Learned estimates of DFT results for real and hypothetical materials.

According to ML-DD-RSH-CAM with spin-orbit coupling, CsCO2 [P3_121] has a predicted VBM–CBM gap of 8.7 eV.
At the ML-r²SCAN level, ZrW8Mo3 [Fddd] shows a modulus of rigidity (G) of 134 GPa.
At the ML-r²SCAN+rVV10 level, non-crystalline Al–Ti–La–O (14.5 at.% Al, 13.8 at.% Ti, 8.9 at.% La and 62.8 at.% O) (remark: a learned potential made the glass) shows a ΔEf of -3.4 eV/atom.
According to ML-r²SCAN+rVV10 with HSE06 band edges, orthorhombic KAuO2(011) covered by tetragonal AlInP2(100) [zincblende (110)] has a VBO (AlInP2 relative to KAuO2) of 1.3 eV.
At the ML-HSE06 + spin-orbit coupling level, In0.5625Al0.4375P/Zn0.875Mg0.125Se on In0.125Ga0.875As(001) (remark: this method failed a lab check) shows a CBO (Zn0.875Mg0.125Se relative to In0.5625Al0.4375P) of -0.2 eV.
At the ML-r²SCAN level, Y3TaN4 [C2/m] shows an E_form of -1.8 eV/atom.
According to ML-r²SCAN+rVV10 with HSE06 band edges, P21/m Bi2In4S9(101) on Pnma MgB4(001) has a VBO (Bi2In4S9 relative to MgB4) of -2.1 eV.
According to an ML model of an optimally tuned hybrid with spin-orbit coupling, ordered Hg0.4Zn0.6Te [P3m1] has a predicted VBM–CBM gap of 0.9 eV.